These notes report only estimates from a machine-learned model of what the named methods would give, not calculations or measurements. Some random noise has been added.

What does estimated r2SCAN give for the relaxed separation work of a layer of In(101) on a substrate of LiNbO3(11-20) (lithium niobate structure) with 11.0 atoms/nm² of B sandwiched between them (remark: not checked against measurements)? about 0.83 J/m2.
For the pair binding strength (energy by which the neutral pair lies below its separate neutral constituents) of bixbyite Sc2O3 with Se at a site normally held by O sitting right next to Ru on the Sc sublattice, estimated HSE06 yields 1.1 eV.
The relaxed separation work obtained with estimated r2SCAN+rVV10 for the K(110)-on-TaN-ended tungsten carbide-type TaN(10-11) interface carrying Cl impurities at 5.7e14 cm⁻² (remark: this method has passed no lab check, and failed one on pairs that react) is 0.7 J/m².
Result for a single N adatom and an added Ti atom on top of the layer in adjacent positions in the monolayer MoSe2 lattice, estimated HSE06 level, binding energy (cost of moving the two defects far apart, all species neutral): 2.85 eV.
The estimated HSE06 number for the neutral-state binding energy of one O atom in place of a host S atom immediately neighbouring Bi substituting for Mo in bulk 2H-MoS2 is 0.5 eV.
Q: What is the estimated r2SCAN relaxed work of adhesion for Ru(0001) deposited over an amount of F equivalent to 0.56 ML on B-ended NbB2(0001) (aluminium diboride structure) (remark: not checked against measurements)? A: 0.3 J/m².
In the estimated HSE06 description of a single In vacancy and the Au_Ga substitutional defect in adjacent positions in the In0.5Ga0.5As, with In and Ga in alternate (001) planes (the real alloy is mostly random) lattice, the association energy (energy released on pairing, with all species neutral) is about 0.1 eV.
The estimated HSE06 prediction for the pair stabilization energy (energy saved by combining two neutral defects into a neutral complex) of the Cd_Ge substitutional defect paired with substitutional Br at nearest-neighbour distance in germanium is 2.0 eV.
Within estimated HSE06, the binding energy (separated minus paired, all defects neutral) for the nearest-neighbour pair of one Ta atom in an interstitial position and a single Hf interstitial in germanium comes to 2.3 eV.
For the Si-on-O substitution directly beside a single Ni atom replacing Al in θ-Al2O3, the estimated HSE06 pair binding strength (energy by which the neutral pair lies below its separate neutral constituents) is 3.25 eV.
At the estimated r2SCAN level, the work of separation for the Sb(0001)/matlockite-type LaOBr(001) boundary decorated with 7.3 atoms of O per square nanometre (remark: not checked against measurements) is 0.0 J/m2.
The estimated HSE06 value of the pair binding energy (neutral charge states, negative if unbound) for a pair of adjacent defects in silicon comprising a monovacancy and Ta on the Si sublattice is 3.28 eV.
Checked the estimated r2SCAN work of separation (relaxed, with the impurity staying on whichever surface gives the lower energy) for Pt(001)/Sr-ended orthorhombic perovskite-type SrHfO3(101) with H at a dose of 4.5e14 cm^-2 between film and substrate (remark: not checked against measurements) and got 0.9 J/m².
